Estimated by a model fitted to DFT

Within ML-HSE06, a complex of Cu on the Ga site and a Na atom occupying a Ga site in zinc-blende GaAs is found to have a pair binding energy at total charge -1 of 0.43 eV.